Machine-learning estimates, not calculations

Hf$_5$Te$_4$(110) on NbRu(101) | estimated r²SCAN+rVV10 | work per unit area to separate the interface into two free surfaces: 2.44 J m⁻²
Fm-3m Pt(110) on I41md NbP(101) | estimated r²SCAN+rVV10 | work per unit area to separate the interface into two free surfaces: 4.3 J m⁻²
Bi(01-12) on Zr$_2$Ni(211) | estimated r²SCAN+rVV10 | work per unit area to separate the interface into two free surfaces: 2.52 J m⁻²
Cu$_2$O(110) on Ba$_2$SnO$_4$(001) | estimated r²SCAN+rVV10 | work per unit area to separate the interface into two free surfaces: 1.64 J m⁻²
β-MoTe$_2$(001) on Rh(111) | estimated r²SCAN+rVV10 | work per unit area to separate the interface into two free surfaces: 1.76 J m⁻²
Pm-3m YPd3(111) on Fm-3m Na2O(111) | estimated r²SCAN+rVV10 (remark: this method failed a lab check: work of separation) | work per unit area to separate the interface into two free surfaces: 0.93 J m⁻²
TlSe(211) on monoclinic Ga$_2$O$_3$(100) | estimated r²SCAN+rVV10 | work per unit area to separate the interface into two free surfaces: 0.39 J m⁻²
Nb$_3$Sn(100) on tetragonal HfO$_2$(001) | estimated r²SCAN+rVV10 (remark: this method failed a lab check: work of separation) | work per unit area to separate the interface into two free surfaces: 2.07 J m⁻²
Sc$_3$InN(110) on KF(100) | estimated r²SCAN+rVV10 (remark: this method failed a lab check: work of separation) | work per unit area to separate the interface into two free surfaces: 0.79 J m⁻²
Al(110) on MgV$_2$O$_6$(001) | estimated r²SCAN+rVV10 (remark: this method failed a lab check: work of separation) | work per unit area to separate the interface into two free surfaces: 1.11 J m⁻²
R-3m NaInS2(10-14) on P31c Si3N4(10-10) | estimated r²SCAN+rVV10 | work per unit area to separate the interface into two free surfaces: 1.27 J m⁻²
Co$_2$AlSi$_2$(01-11) on GaSb(100) | estimated r²SCAN+rVV10 (remark: this method failed a lab check: work of separation) | work per unit area to separate the interface into two free surfaces: 1.42 J m⁻²
WC(11-20) on Ni$_3$B(010) | estimated r²SCAN+rVV10 | work per unit area to separate the interface into two free surfaces: 4.94 J m⁻²
Bi$_2$GeTe$_4$(0001) on CaPtO$_3$(010) | estimated r²SCAN+rVV10 | work per unit area to separate the interface into two free surfaces: 0.79 J m⁻²
BaAg$_5$(11-21) on PdCoO$_2$(0001) | estimated r²SCAN+rVV10 | work per unit area to separate the interface into two free surfaces: 2.95 J m⁻²
PdCu$_3$(111) on Tc(10-10) | estimated r²SCAN+rVV10 | work per unit area to separate the interface into two free surfaces: 4.07 J m⁻²
LaMg(100) on SiC(110) (F-43m) | estimated r²SCAN+rVV10 (remark: this method failed a lab check: work of separation) | work per unit area to separate the interface into two free surfaces: 2.81 J m⁻²
TiAl$_3$(001) on LaPb$_3$(100) | estimated r²SCAN+rVV10 | work per unit area to separate the interface into two free surfaces: 1.94 J m⁻²
Ce(111) on Al-ended V2AlC(0001) (211 MAX structure) | estimated r²SCAN+rVV10 (remark: this method has passed no lab check, and failed one on pairs that react) | reversible work per unit area to separate the interface into two free surfaces: 2.63 J m⁻²
P63/mmc MgMoN2(10-10) on Pnma BaI2(001) | estimated r²SCAN+rVV10 | work per unit area to separate the interface into two free surfaces: 0.6 J m⁻²
Pnma PtGe(101) on Pm-3m VRh3(110) | estimated r²SCAN+rVV10 | work per unit area to separate the interface into two free surfaces: 3.86 J m⁻²
Y$_2$BiO$_2$(101) on BaAgP(0001) | estimated r²SCAN+rVV10 (remark: this method failed a lab check: work of separation) | work per unit area to separate the interface into two free surfaces: 0.56 J m⁻²
ScTe(10-13) on GaGeTe(0001) | estimated r²SCAN+rVV10 (remark: this method failed a lab check: work of separation) | work per unit area to separate the interface into two free surfaces: 0.69 J m⁻²
Cmcm Ca3VN3(001) on I-42d AgGaS2(101) | estimated r²SCAN+rVV10 | work per unit area to separate the interface into two free surfaces: 1.38 J m⁻²
K$_3$OI(100) on PbTe(100) | estimated r²SCAN+rVV10 | work per unit area to separate the interface into two free surfaces: 0.81 J m⁻²
Fm-3m NdSe(100) on I-43d Y2C3(100) | estimated r²SCAN+rVV10 | work per unit area to separate the interface into two free surfaces: 1.34 J m⁻²
Co$_2$FeSi(111) on NiF$_2$(100) | estimated r²SCAN+rVV10 (remark: this method failed a lab check: work of separation) | work per unit area to separate the interface into two free surfaces: 0.8 J m⁻²
W$_5$Si$_3$(110) on PbO(100) | estimated r²SCAN+rVV10 (remark: this method failed a lab check: work of separation) | work per unit area to separate the interface into two free surfaces: 0.81 J m⁻²
RuO$_2$(100) on Mo(100) | estimated r²SCAN+rVV10 | work per unit area to separate the interface into two free surfaces: 4.19 J m⁻²
Hf$_2$Si(101) on Ti$_2$AlN(0001) | estimated r²SCAN+rVV10 | work per unit area to separate the interface into two free surfaces: 3.95 J m⁻²
Cr$_2$AlC(10-10) on KCuO$_2$(110) | estimated r²SCAN+rVV10 (remark: this method failed a lab check: work of separation) | work per unit area to separate the interface into two free surfaces: 1.3 J m⁻²
TiSi$_2$(001) (Cmcm) on Cu$_3$Sn(021) | estimated r²SCAN+rVV10 | work per unit area to separate the interface into two free surfaces: 2.29 J m⁻²